Surrogate-model predictions

ML-r²SCAN+rVV10 run on cubic CoGa(110) with a hcp Er(0001) overlayer finished: work per unit area to separate the interface into two free surfaces = 3.4 J m-2
ML-r²SCAN+rVV10 run on NaTl-type LiGa(110) with a hexagonal Co(0001) overlayer finished: work per unit area to separate the interface into two free surfaces = 2.9 J m-2
ML-r²SCAN+rVV10 run on P4/nmm NdOBr(001) on Fd-3m ZnFe2O4(100) finished: work per unit area to separate the interface into two free surfaces = 1.1 J m-2
ML-r²SCAN+rVV10 run on rhombohedral MgPdF₆(01-12) with a cubic AlP(110) overlayer finished: work per unit area to separate the interface into two free surfaces = 3.2 J m-2
ML-r²SCAN+rVV10 run on La(001)–rhombohedral MoB2-type MoB₂(01−12) interface (remark: this method has passed no lab check, and failed one on pairs that react) finished: reversible work per unit area to separate the interface into two free surfaces = 3.1 J m-2
ML-r²SCAN+rVV10 run on P42/mnm TaO2(110) on Cmcm CrB(010) finished: work per unit area to separate the interface into two free surfaces = 3 J m-2
ML-r²SCAN+rVV10 run on cubic CdS(100) with a rhombohedral LiRhO₂(10-14) overlayer finished: work per unit area to separate the interface into two free surfaces = 1.1 J m-2
ML-r²SCAN+rVV10 run on hexagonal Sc₅Ge₃(0001) with an orthorhombic PdSi(101) overlayer finished: work per unit area to separate the interface into two free surfaces = 2.9 J m-2